Mg2Ta3Nb3Ru8 (space group P4/mmm) | ML-r2SCAN | optical absorption per unit volume of a small spherical particle in water between 400 and 700 nm 6.92 μm²/μm³
Y3Ti12Si4Ir2Pd3 (space group I4/mmm) | ML-r2SCAN | optical absorption per unit volume of a small spherical particle in water between 400 and 700 nm 15.6 μm²/μm³